1. barium cadmium niobate in P-3m1: ML-r2SCAN+U shifted to the HSE06 gap refractive index at 589 nm (across c) 2.17
2. SrAlGeH in P3m1: ML-r2SCAN shifted to the HSE06 gap refractive index at 589 nm (across c) 4.51
3. CoMg7H14F2 in R-3: ML-r2SCAN shifted to the HSE06 gap refractive index at 589 nm (across c) 1.84
4. GaAsSe4 in I-4: ML-r2SCAN+rVV10 shifted to the HSE06 gap refractive index at 589 nm (across c) 3.22